Calculated results with some random noise added

Task: estimate the approximate HSE result for a complex of a nitrogen vacancy and an iron-on-gallium substitution (VN–FeGa) in wurtzite GaN in #186.
Answer: (+2/+1) defect level above the top of the valence band 0.95 eV